Output of a DFT surrogate for known or invented materials (not calculations).

According to ML-r²SCAN with hybrid band edges, amorphous Tm2Si2O7 in contact with GaN (remark: a learned potential made the glass; this method failed a lab check; 4f levels left out) has a CBO (insulator minus the semiconductor) of 2.82 eV. At the ML-r²SCAN+rVV10 with HSE06 band edges level, 1L-GaS in contact with Mg(10-10) (remark: this method failed a lab check) shows a Schottky barrier to the conduction band of 0.35 eV. According to ML-r²SCAN+rVV10, a-Te16.2La15.4Ge4.3O64.1 (remark: a learned potential made the glass) has a Young's modulus of 52.4 GPa. According to ML-r²SCAN, Ag6 Au7 Ga1 Ge2 Mg1 (Pm) has an estimated energy gap of 0.00 eV.